These calculated values have been blurred a little, so none is exact.

Applied to migration of the N interstitial in MoS$_{2}$ (P6$_{3}$/mmc, bulk 2H, neutral, unpaired electrons: 1), approximate DFT-HSE06 gives the barrier to migration along the (0 0 1) plane as 2.67 eV.
Density functional theory with approximate DFT-r2SCAN puts the E$_{m}$ (3D) for vacancy-assisted diffusion of substitutional Li on Zn sites in ZnTe (F-43m, zinc-blende, -3 charge state) (remark: The guest and the vacancy have formal charges of one sign, so they may repel, and be kept together only by the definition) at 1.6 eV.
Property: [1 0 0] migration barrier; system: B migration by the interstitial mechanism in HfO2 (Pca21, polar orthorhombic, charge -1); approximate DFT-r2SCAN value: 1.3 eV.
What does approximate DFT-r2SCAN give for the [0 0 1] migration barrier of migration of the Zr interstitial in Si$_{2}$N$_{2}$O (Cmc2$_{1}$, orthorhombic, +2 charge state, unpaired electrons: 2)? 1.06 eV.
[approximate DFT-HSE06] The barrier to migration along the (0 0 1) plane for migration of the Cr interstitial in SnO (P4/nmm, tetragonal, neutral, unpaired electrons: 2) (remark: At the lowest form or the saddle a carrier is only weakly bound, and spreads over much of the supercell; If the spin changes on the way, to 4 unpaired electrons, the barrier in r2SCAN in the smaller cell could be as low as 1.52 eV) is 1.94 eV.
Entry for migration of the Ca interstitial in SnO$_{2}$ (P4$_{2}$/mnm, rutile, +2 charge state): approximate DFT-HSE06 [0 0 1] migration barrier = 0.60 eV.
In approximate DFT-HSE06, the E$_{m}$ (3D) associated with N migration by the interstitial mechanism in Si (Fd-3m, diamond-cubic, charge -1) is 1.00 eV.
We consider migration of the Ta interstitial in SiGe (F-43m, ordered zinc-blende, +1 charge state, unpaired electrons: 2), for which the approximate DFT-HSE06 E$_{m}$ (3D) is 1.7 eV.
For the barrier to migration along the (0 0 1) plane of migration of the Hf interstitial in AlN (P6$_{3}$mc, wurtzite, +2 charge state), approximate DFT-HSE06 yields about 2.2 eV.
For Fe migration by the interstitial mechanism in Al2O3 (C2/m, θ-phase, charge +1, unpaired electrons: 3), we find the approximate DFT-HSE06 [0 1 0] migration barrier to be 0.5 eV.
